Machine-learning estimates

a-Zr0.89Hf0.11O1.405N0.396 was studied in ML-r2SCAN+rVV10 (remark: a learned potential made the glass), where its volumetric mass density equals 6.04 g cm⁻³.